Machine-learning estimates, not calculations

According to surrogate r2SCAN+rVV10, a CaZn2As2(0001) (P-3m1)/MgCl2(0001) (P-3m1) junction has a work of separation of 0.2 J/m².
At the surrogate r2SCAN+rVV10 level, a HfRu(110) (Pm-3m)/MgAl2Se4(0001) (R-3m) junction (remark: this method failed a lab check: work of separation) shows a work of separation of 0.8 J/m².